{"compound": "Ba5Sc3O13", "space_group": "P21", "method": "ML-HSE06 hybrid DFT", "estimated Eg^dir [eV]": 2.16}
{"compound": "CrGeV₂O₆", "space_group": "R3, no. 146", "method": "ML-HSE06 hybrid DFT", "estimated Eg^dir [eV]": 2.27}
{"compound": "RaSb2O6", "space_group": "P-31m", "method": "ML-HSE06 hybrid DFT", "estimated Eg^dir [eV]": 4.88}
{"compound": "BaAc2S4", "space_group": "I-42d", "method": "ML-HSE06 hybrid DFT", "estimated Eg^dir [eV]": 3.41}
{"compound": "RuSb₃O₆", "space_group": "R-3, no. 148", "method": "ML-GW (G0W0 from r2SCAN)", "estimated Eg^dir [eV]": 1.37}
{"compound": "FrAgPdCl₆", "space_group": "P312, no. 149", "method": "ML-HSE06 hybrid DFT", "estimated Eg^dir [eV]": 1.94}
{"compound": "Co₂TiZrO₆", "space_group": "P2₁/c, no. 14", "method": "ML-r2SCAN+U+rVV10", "estimated Eg^dir [eV]": 2.68}
{"compound": "MnFeHg₂Te₂O₁₀", "space_group": "I4/mmm, no. 139", "method": "ML-r2SCAN+U", "estimated Eg^dir [eV]": 0.75}
{"compound": "Sr4HfTi3O12", "space_group": "Cmmm", "method": "ML-HSE06 hybrid DFT", "estimated Eg^dir [eV]": 3.56}
{"compound": "P₂O₃", "space_group": "P31m, no. 157", "method": "ML-r2SCAN+U", "estimated Eg^dir [eV]": 4.34}
{"compound": "PrYSiO4Se", "space_group": "Pbcm", "method": "ML-HSE06 hybrid DFT", "remark": "4f levels left out", "estimated Eg^dir [eV]": 3.59}
{"compound": "NiAlHfSe₄", "space_group": "I4₁/acd, no. 142", "method": "ML-r2SCAN meta-GGA", "estimated Eg^dir [eV]": 0.36}
{"compound": "RbSrPO₄", "space_group": "P-1, no. 2", "method": "ML-r2SCAN+rVV10", "estimated Eg^dir [eV]": 5.52}
{"compound": "Ca3LaN3", "space_group": "P63/m", "method": "ML-HSE06 hybrid DFT", "estimated Eg^dir [eV]": 1.55}
{"compound": "Ir₂ICl₅", "space_group": "Cm, no. 8", "method": "ML-HSE06 hybrid DFT", "estimated Eg^dir [eV]": 2.58}
{"compound": "Cu3SrSn2O6", "space_group": "C2/m", "method": "ML-HSE06 hybrid DFT", "estimated Eg^dir [eV]": 1.35}
{"compound": "C₆H₆Br₂KNO₃S", "space_group": "P2₁/c, no. 14", "method": "ML-HSE06 hybrid DFT", "estimated Eg^dir [eV]": 4.33}
{"compound": "LuInAs₂", "space_group": "I-42d, no. 122", "method": "ML-GW (G0W0 from r2SCAN)", "estimated Eg^dir [eV]": 1.85}
{"compound": "K₃Li₃V₂O₈", "space_group": "P2₁/c, no. 14", "method": "ML-r2SCAN meta-GGA", "estimated Eg^dir [eV]": 4.24}
{"compound": "CsAgPtBr₆", "space_group": "P312, no. 149", "method": "ML-r2SCAN+rVV10", "estimated Eg^dir [eV]": 1.40}
{"compound": "AlF₃", "space_group": "P1, no. 1", "method": "ML-GW (G0W0 from r2SCAN)", "estimated Eg^dir [eV]": 9.52}
{"compound": "RbCa₃La₃Cd₆P₆Te₅", "space_group": "I-42m, no. 121", "method": "ML-r2SCAN meta-GGA", "estimated Eg^dir [eV]": 1.34}
{"compound": "ZnAl₂Te₄", "space_group": "P-42m, no. 111", "method": "ML-r2SCAN+rVV10", "estimated Eg^dir [eV]": 1.83}
{"compound": "Be₂AlPN₄", "space_group": "Pnma, no. 62", "method": "ML-HSE06 hybrid DFT", "estimated Eg^dir [eV]": 6.37}
{"compound": "GdCuCl4", "space_group": "I41/a", "method": "ML-HSE06 hybrid DFT", "estimated Eg^dir [eV]": 3.89}
{"compound": "Ba8La4Al3GaO20", "space_group": "Cmc21", "method": "ML-r2SCAN+rVV10", "estimated Eg^dir [eV]": 4.10}
{"compound": "CsKSn₂SeS₃", "space_group": "P-1, no. 2", "method": "ML-r2SCAN+rVV10", "estimated Eg^dir [eV]": 2.11}
{"compound": "K₄CdSb₂", "space_group": "R-3m, no. 166", "method": "ML-HSE06 hybrid DFT", "estimated Eg^dir [eV]": 1.47}
{"compound": "Ti₃Si₂O₁₂", "space_group": "Pnma, no. 62", "method": "ML-HSE06 hybrid DFT", "estimated Eg^dir [eV]": 3.71}
{"compound": "La₆H₆Cl₂KNO₃S", "space_group": "P2₁/c, no. 14", "method": "ML-r2SCAN+rVV10", "estimated Eg^dir [eV]": 2.83}
{"compound": "BeAl₂SiN₄", "space_group": "I-42m, no. 121", "method": "ML-r2SCAN meta-GGA", "estimated Eg^dir [eV]": 3.92}
{"compound": "PtVSe₄", "space_group": "P1, no. 1", "method": "ML-r2SCAN+rVV10", "estimated Eg^dir [eV]": 0.41}